{"formula": "Sn3PTe4", "sg": "I4/mmm", "xc": "ML-r2SCAN+rVV10", "C_abs/V of a small sphere in water (400–700 nm) [μm²/μm³]": 8.45}